According to ML-HSEsol, TlPbCl3 (space group Cmcm) has an electronic contribution to the dielectric constant of 4.25.